formula; symmetry; system; theory; remark; result
Mn3NiO8Zn2; #51; -; ML-r2SCAN+U; -; c-axis hole mass mh,c 2.48 m0
FeLu2Ni2Ru; #115; -; ML-r2SCAN+rVV10; -; solar energy absorption of an opaque layer 39.4 %
Ir2O6Rb3; #148; -; ML-DFT (r2SCAN); -; cell volume per atom 18.0 Å³ per atom
In5IrPd4; #123; -; ML-DFT (r2SCAN); -; K/G 4.00
Zn3(AlO3)(PO4); Cm; -; ML-r2SCAN shifted to the HSE06 gap; -; direct-transition absorption onset at α = 1 × 10⁴ cm⁻¹ 5.66 eV
CuHf6Pt; #200; -; ML-DFT (r2SCAN); -; interband ε2 at 1.25 eV 38.4
SbSe2Ta2; #11; -; ML-r2SCAN+rVV10; -; resistivity × MFP along the best axis 20.4 ×10⁻¹⁶ Ω m²
CsGe4H12KNa2O16; #87; -; ML-DFT (r2SCAN); -; IR intensity of the most intense mode 6719 km/mol
V2HfRu3; P4/mmm; -; ML-DFT (r2SCAN); -; mean imaginary part of the interband dielectric function from 800 to 2500 nm 38.0
MnCrVSe4; P2/m; -; ML-DFT (r2SCAN); -; logarithmic volume derivative of the magnetic moment 0.38
Sc2TaCo5B2; P4/mbm; -; ML-DFT (r2SCAN); -; reflectivity (450 nm) 50.4 %
Bi2CaF12; #2; -; ML-r2SCAN+rVV10; -; vibrational free energy at 298 K 3 meV/atom
calcium tellurate (CaTeO4); #88; -; ML-DFT (r2SCAN); -; C11 174 GPa
Ca5Ga2P6; #55; P_i; ML-r2SCAN with HSE06 band edges; further charges may be stable; (0/−) charge transition level below the CBM 0.42 eV
BaAgAs; P-62m; -; ML-DFT (r2SCAN); -; reflectivity (550 nm) 40.5 %
Li4Nb2Ni3O16Ti3; #1; -; ML-r2SCAN+U; -; maximum local moment m_max 1.66 μ_B
PdGeO4; Cmmm; at 300 K; ML-DFT (r2SCAN); -; median τ of heat-carrying phonons 14.1 ps
Y3PdO6; R-3; -; ML-DFT (r2SCAN); -; vibrational free energy at 1000 K -234 meV/atom
Mn2SnF8; C2/m; -; ML-r2SCAN+U; -; magnetic moment per atom 0.000 μB/atom
In16Pd15; #225; -; ML-DFT (r2SCAN); -; average speed of sound 2.08 km/s
V2CrAl3Ga2; Pn-3m; -; ML-DFT (r2SCAN); -; interband ε2 at 2 eV 20.6
Cu2HgZr6; #139; -; ML-DFT (r2SCAN); -; cell volume per atom 20.4 Å³ per atom
Zr10As11; P-6m2; -; ML-DFT (r2SCAN); -; C_abs/V of a small sphere in water (400–700 nm) 14.4 μm²/μm³
C12H16N2O4S; C2; -; ML-r2SCAN+rVV10 shifted to the HSE06 gap; -; birefringence (λ = 589 nm) 0.169
Ca3GaZn2; #99; -; ML-DFT (r2SCAN); -; ε2 at 633 nm 8.4
BIO3Sr2; #2; -; ML-r2SCAN shifted to the HSE06 gap; -; refractive index at a wavelength of 589 nm 1.80
YTa2In2Cu5Pd3; I4/mmm; -; ML-DFT (r2SCAN); -; interband ε2 at 1 eV 31.6
BaLa14Co22SnP2; I-4m2; -; ML-DFT (r2SCAN); -; wavelength of the dip in R(λ) 532 nm
Mg2RhIn5; Cmcm; -; ML-DFT (r2SCAN); -; density of states at the Fermi energy 0.361 per eV per atom
CoS2Ti; #62; -; ML-DFT (r2SCAN); -; reflectivity (633 nm) 45.3 %
Al8La3Zr; #33; -; ML-DFT (r2SCAN); -; C66 56.4 GPa
N6Nd3Ni14Sb2; #14; -; ML-DFT (r2SCAN); -; ε2 at 633 nm 13.8